ML-r2SCAN meta-GGA predicts that a-SiO$_{2}$/(Li,In)O$_{x}$/a-HfO$_{2}$ (Li:In = 75:25 in the interlayer) (remark: a learned potential made the glass; this method failed a lab check; the HfO2 is largely crystalline) has a V$_{t}$ shift of -0.760 V. ML-r2SCAN meta-GGA predicts that amorphous SiO2/HfO2 with an oxide layer of Po (remark: a learned potential made the glass; this method failed a lab check; the HfO2 is largely crystalline) has a V$_{t}$ shift of -0.844 V. ML-r2SCAN meta-GGA gives a-SiO$_{2}$/(Ag,Sr)O$_{x}$/a-HfO$_{2}$ (interlayer with Ag:Sr = 50:50 and 10.9×10¹⁴ cations cm⁻²) (remark: a learned potential made the glass; this method failed a lab check; the HfO2 is largely crystalline) a V$_{t}$ shift of -1.169 V. ML-r2SCAN meta-GGA gives a-SiO$_{2}$/(La,Nb)O$_{x}$/a-HfO$_{2}$ (La:Nb = 75:25 in the interlayer) (remark: a learned potential made the glass; this method failed a lab check; the HfO2 is largely crystalline) a V$_{t}$ shift of -0.504 V.